Task: estimate the ML-r²SCAN result for Al3Rh2AuZr3 (P-62m).
Answer: θ_Debye 371 K

Q: What does ML-r²SCAN give for Ba2LaF8 (Immm)?
A: The θ_Debye is 295 K.

Q: What does ML-r²SCAN give for TaTi2Si2Ni6Ge (P6_3/mmc)?
A: The θ_Debye is 506 K.

Q: What does ML-r²SCAN give for Ca2Mn5CuSi4Ni3 (P63mc)?
A: The θ_Debye is 467 K.